ML estimates for possibly hypothetical materials

[ML-DFT (r2SCAN)] ErCdAl3 (I4mm): lowest plasmon frequency = 13.6 eV
[ML-DFT (r2SCAN)] AgAl2 (Imma): lowest plasmon frequency = 14.0 eV